ML-r²SCAN+rVV10 predicts that amorphous As34Si5S4Se57 (remark: a learned potential made the glass) has a density of 4.14 g/cm³. ML-r²SCAN+rVV10 gives Si$_{0.69}$Zr$_{0.14}$Al$_{0.11}$B$_{0.06}$O$_x$ glass (remark: a learned potential made the glass) a density of 2.63 g/cm³. ML-r²SCAN+rVV10 gives La$_{0.63}$Si$_{0.3}$Ba$_{0.07}$O$_x$ glass (remark: a learned potential made the glass) a density of 5.34 g/cm³. ML-r²SCAN+rVV10 gives P–S glass (6 at.% P and 94 at.% S) (remark: a learned potential made the glass) a density of 2.05 g/cm³. ML-r²SCAN+rVV10 predicts that WHfO$_x$ glass (W:Hf = 77:23) (remark: a learned potential made the glass) has a density of 5.88 g/cm³. ML-r²SCAN+rVV10 predicts that Y–Te–Se–S glass (27 at.% Y, 8 at.% Te, 55 at.% Se and 10 at.% S) (remark: a learned potential made the glass) has a density of 5.00 g/cm³. ML-r²SCAN+rVV10 predicts that amorphous Si58Ga42 oxide (remark: a learned potential made the glass) has a density of 3.12 g/cm³. ML-r²SCAN+rVV10 gives amorphous Ge27Te26S21Se26 (remark: a learned potential made the glass) a density of 4.22 g/cm³.